Estimates for ideal, clean interfaces

Q: What does estimated r2SCAN+rVV10 give for Cmcm ZrSi2(010) on P-6m2 WN(10-12)?
A: The interface separation energy is 4.59 J/m².

Task: estimate the estimated r2SCAN+rVV10 result for I4/mcm Ir3Si(001) on P21/m ZrSe3(001) (remark: this method failed a lab check: work of separation).
Answer: interface separation energy 1.66 J/m²

Q: What does estimated r2SCAN+rVV10 give for Na2O(111) grown on Bi4O7(010)?
A: The interface separation energy is 1.28 J/m².

Task: estimate the estimated r2SCAN+rVV10 result for PtTe2(0001) grown on Cu3Ge(001).
Answer: interface separation energy 1.05 J/m²

Task: estimate the estimated r2SCAN+rVV10 result for TiAl(101) on WB(110) (α-MoB structure) (remark: this method has passed no lab check, and failed one on pairs that react).
Answer: work of interfacial separation per unit area 3.81 J/m²

Task: estimate the estimated r2SCAN+rVV10 result for TlF3(010) grown on MgF2(110).
Answer: interface separation energy 0.68 J/m²

Q: What does estimated r2SCAN+rVV10 give for Pm-3m NbO(100) on I4/mmm VNi3(001)?
A: The interface separation energy is 4.57 J/m².

Q: What does estimated r2SCAN+rVV10 give for PdSb2(111) grown on Zr3Al3C5(0001)?
A: The interface separation energy is 2.6 J/m².

Task: estimate the estimated r2SCAN+rVV10 result for Th(100) grown on monoclinic HfO2(10-1) (remark: this method failed a lab check: work of separation).
Answer: interface separation energy 1.59 J/m²

Q: What does estimated r2SCAN+rVV10 give for P63/mmc V2AlC(0001) on Fd-3m Mg2GeO4(111) (remark: this method failed a lab check: work of separation)?
A: The interface separation energy is 3.85 J/m².

Task: estimate the estimated r2SCAN+rVV10 result for ThTe(110) grown on Tc(0001).
Answer: interface separation energy 2.94 J/m²

Task: estimate the estimated r2SCAN+rVV10 result for LaCuO3(10-14) grown on CaWO4(001) (remark: this method failed a lab check: work of separation).
Answer: interface separation energy 0.79 J/m²

Q: What does estimated r2SCAN+rVV10 give for Mo(110) grown on TaB2(0001)?
A: The interface separation energy is 5.62 J/m².

Q: What does estimated r2SCAN+rVV10 give for the Pb(001)–Ta3N5(011) interface (remark: this method failed its lab check)?
A: The work of interfacial separation per unit area is 0.71 J/m².

Q: What does estimated r2SCAN+rVV10 give for TbHg(111) grown on NbGa3(001)?
A: The interface separation energy is 2.63 J/m².

Task: estimate the estimated r2SCAN+rVV10 result for ScPd3(110) grown on ScAl3(100).
Answer: interface separation energy 4.33 J/m²